# ML estimates for known or invented materials

crystal & method & remark & estimated E_Tauc [eV] \\
\hline
a-Si0.84P0.12Al0.04O2.04 & ML-r2SCAN with HSE06's shift & a learned potential made the glass; this method failed a lab check & 7.82 \\
a-Ta0.92Hf0.05Ba0.03O2.43 & ML-r2SCAN with HSE06's shift & a learned potential made the glass; this method failed a lab check & 4.67 \\
a-Ti0.61Te0.39O2 & ML-r2SCAN with HSE06's shift & a learned potential made the glass; this method failed a lab check & 3.65 \\
a-Se48Te35Ti17 & ML-r2SCAN with HSE06's shift & a learned potential made the glass; this method failed a lab check & 0.97 \\
a-Ge6P4Se82Sr8 & ML-r2SCAN with HSE06's shift & a learned potential made the glass; this method failed a lab check & 1.57 \\
amorphous Ge38Sb29Te33 & ML-r2SCAN with HSE06's shift & a learned potential made the glass; this method failed a lab check & 0.29 \\
amorphous Si59P24Zn12La5 oxide & ML-r2SCAN with HSE06's shift & a learned potential made the glass; this method failed a lab check & 6.56 \\
amorphous As45W21Te21S13 & ML-r2SCAN with HSE06's shift & a learned potential made the glass; this method failed a lab check & 1.21 \\